Neural-network predictions for possibly hypothetical materials

When Ba2PF (space group R-3m, #166) is calculated with ML-DD-r2SCANH with spin-orbit coupling, the bandgap difference (lowest direct − fundamental, DD-r2SCANH) is 0.02 eV.

We ran ML-DD-r2SCANH with spin-orbit coupling on BeCs4Sb2 (space group P4/mcc, #124) and found that its bandgap difference (lowest direct − fundamental, DD-r2SCANH) is 0.09 eV.

We ran ML-DD-r2SCANH with spin-orbit coupling on Au6Zn2Mg3O14 (space group C2/c, #15) and found that its bandgap difference (lowest direct − fundamental, DD-r2SCANH) is 0.04 eV.

When AlBa2AgO4 (space group R-3m, #166) is calculated with ML-DD-r2SCANH with spin-orbit coupling, the bandgap difference (lowest direct − fundamental, DD-r2SCANH) is 0.23 eV.

We ran ML-DD-r2SCANH with spin-orbit coupling on In2Co3Ge3O12 (space group Ia-3d, #230) and found that its bandgap difference (lowest direct − fundamental, DD-r2SCANH) is 0.00 eV.

We ran ML-DD-r2SCANH with spin-orbit coupling on La2MgHfO6 (space group P21/c) and found that its bandgap difference (lowest direct − fundamental, DD-r2SCANH) is 0.02 eV.

We ran ML-DD-r2SCANH with spin-orbit coupling on Hf7Ca2O16 (space group R-3, #148) and found that its bandgap difference (lowest direct − fundamental, DD-r2SCANH) is 0.05 eV.

When Pb2Al2O7 (space group Cmcm, #63) is calculated with ML-DD-r2SCANH with spin-orbit coupling, the bandgap difference (lowest direct − fundamental, DD-r2SCANH) is 0.04 eV.

When zinc diarsenide (space group I4_122, #98) is calculated with ML-DD-r2SCANH with spin-orbit coupling, the bandgap difference (lowest direct − fundamental, DD-r2SCANH) is 0.39 eV.

When PbY2S4 (space group Cmcm) is calculated with ML-DD-r2SCANH with spin-orbit coupling, the bandgap difference (lowest direct − fundamental, DD-r2SCANH) is 0.29 eV.

When Ga4BSbSe11 (space group P4/m) is calculated with ML-DD-r2SCANH with spin-orbit coupling, the bandgap difference (lowest direct − fundamental, DD-r2SCANH) is 0.09 eV.

When Cu3TeS3F (space group P-1) is calculated with ML-DD-r2SCANH, the bandgap difference (lowest direct − fundamental, DD-r2SCANH) is 0.09 eV.

We ran ML-DD-r2SCANH with spin-orbit coupling on ZrCaLa2O6 (space group P2_1/c, #14) and found that its bandgap difference (lowest direct − fundamental, DD-r2SCANH) is 0.03 eV.

We ran ML-DD-r2SCANH with spin-orbit coupling on Rb2PrGdO4 (space group R3m) (remark: 4f levels left out) and found that its bandgap difference (lowest direct − fundamental, DD-r2SCANH) is 0.04 eV.

When wurtzite-stannite MgCu2SiS4 is calculated with ML-DD-r2SCANH with spin-orbit coupling, the bandgap difference (lowest direct − fundamental, DD-r2SCANH) is 0.00 eV.

We ran ML-DD-r2SCANH with spin-orbit coupling on Nd3La2K5Te3Se5S2 (space group P-3, #147) (remark: 4f levels left out) and found that its bandgap difference (lowest direct − fundamental, DD-r2SCANH) is 0.28 eV.